None of the values below was calculated or measured; each is a machine-learned estimate of what the named method would yield. Some random noise has been added.

Based on ML-predicted HSE06, the binding energy for a vacancy left by a missing O atom in the first coordination shell of Pd on the Sn sublattice in rutile SnO2 (remark: all defects neutral) is estimated at 2.4 eV.
The ML-predicted r2SCAN work of separation (relaxed, with the impurity staying on whichever surface gives the lower energy) for W-ended WC(0001) (tungsten carbide structure) coated with Sn(100), with N at 0.95 monolayer coverage at the boundary (remark: not checked against measurements) is 1.31 J/m².
For reference, the ML-predicted HSE06 binding energy (separated minus paired, all defects neutral) for a single N atom replacing O immediately neighbouring the Mn-on-Si substitution in hafnon, HfSiO4 is 2.1 eV.
This section concerns an extra Ti atom between lattice sites at the amorphous La0.9Ga0.1O1.5/SiGe(001) interface (remark: an idealized interface; a learned potential made the glass), whose dopant segregation energy (positive if the dopant prefers the semiconductor interior to every interface site) in ML-predicted r2SCAN is -4.5 eV.
At the ML-predicted HSE06 level, the binding energy (separated minus paired, all defects neutral) for the first-neighbour pair formed by C substituting for Al and the Be-on-Al substitution in α-Al2O3 is about 6.35 eV.
The ML-predicted HSE06 data give the binding energy (drop in energy from two distant neutral defects to one neutral pair) for the nearest-neighbour pair of a single Se atom replacing Si and the Au_i defect in SiGe (F-43m) as 1.0 eV.
Applied to the Ir(111)/wurtzite-type GaN(10-10) interface after the addition of Cr at 1/4 monolayer coverage (remark: this method failed its lab check), ML-predicted r2SCAN+rVV10 gives the separation energy per unit area (after relaxation, impurity kept on the side that minimizes the energy) as about 2.5 J/m².
In the case of the nearest-neighbour pair of the Nb-on-Ge substitution and N substituting for Si in SiGe, ordered as zinc blende (the real alloy is random), the pair dissociation energy (energy needed to split the neutral pair into isolated neutral defects) from ML-predicted HSE06 is 2.54 eV.
The predicted segregation energy (minimum dopant energy over interface sites minus its energy within the semiconductor) for an interface between NbGe2 (CrSi2 type) and SiGe(110) containing a single H interstitial (remark: an idealized interface), using ML-predicted r2SCAN, is -1.2 eV.
The ML-predicted HSE06 value of the defect-pair binding energy (all species neutral, positive for attraction) for a complex of one W atom in place of a host Si atom and an empty Si lattice site at nearest-neighbour separation in silicon is about 2.49 eV.
System: the Cu(001)/N-ended TaN(0001) (tungsten carbide structure) interface after the addition of 5.8e14 atoms/cm² of B (remark: not checked against measurements); functional: ML-predicted r2SCAN; relaxed film-substrate work of separation: 1.41 J/m2.
With ML-predicted HSE06, the binding energy (drop in energy from two distant neutral defects to one neutral pair) for the nearest-neighbour pair of one O atom in place of a host Ge atom and Au at an interstitial site in SiGe, ordered as zinc blende (the real alloy is random) is 2.34 eV.
ML-predicted HSE06 predicts the binding energy (energy released when two neutral defects form a neutral pair) for Ru substituting for Si immediately neighbouring one Li atom in an interstitial position in SiGe, ordered as zinc blende (the real alloy is random) to be 1.4 eV.
Density functional theory with ML-predicted HSE06 puts the pairwise binding energy for the nearest-neighbour configuration of the Zn_i defect and one Ag atom in an interstitial position in zinc-blende ZnTe (remark: all defects neutral) at 0.7 eV.
System: the In_Si substitutional defect at the interface between amorphous Hf0.5Zr0.5O1.45N0.36 and Si(001) (remark: an idealized interface; a learned potential made the glass); functional: ML-predicted r2SCAN; interface segregation energy (referenced to the dopant inside the semiconductor, negative if the best interface site attracts it): -0.6 eV.
ML-predicted r2SCAN | one Co atom in an interstitial position at the Si(001) face beneath a layer of amorphous Si0.7Ge0.3O2 (remark: an idealized interface; a learned potential made the glass) | dopant segregation energy (positive if the dopant prefers the semiconductor interior to every interface site) | about -0.64 eV
For reference, the ML-predicted HSE06 pair binding energy (neutral charge states, negative if unbound) for the 1NN complex of Sn substituting for Ge with the In_Ge substitutional defect in SiGe (F-43m) is about 0.3 eV.
